Q: What does ML-r²SCAN+rVV10 give for P4/mmm TiAlN2(001) [rock salt (100)] on Cmc21 ZrGeTe4(010)?
A: The interface dipole Δ is -2.7 eV.

Task: estimate the ML-r2SCAN result for cubic NaTl3Cl6 (Fm-3m, #225).
Answer: largest gap in the vibrational density of states (VDOS) 40 1/cm

Task: estimate the ML-r2SCAN result for BeSe (P63mc).
Answer: in-plane electron effective mass m*ab 0.4 mₑ

Q: What does ML-r²SCAN+U+rVV10 give for monoclinic TiFe2RhO6 (P2_1/c, #14)?
A: The VB1–VB2 splitting in the spin channel of the VBM is 0.00 eV.

Task: estimate the ML-r2SCAN result for cubic HfSb3C (Pm-3m, #221).
Answer: vibrational free energy F_vib at T = 1000 K -443 meV/atom

Q: What does ML-r²SCAN+U give for orthorhombic CeNi16Si7O32 (Cmmm, #65) (T = 300 K)?
A: The thermal diffusivity due to phonons is 3.8 mm²/s.

Q: What does ML-r²SCAN+rVV10 give for monoclinic ordered Al0.5Ga0.5Sb0.5As0.5 (P2/m, #10)?
A: The cell volume per atom is 26 A^3/atom.

Q: What does ML-r2SCAN give for hexagonal HfCa6Si4 (P-6m2, #187)?
A: The magnetic moment per atom is 0.00 μB per atom.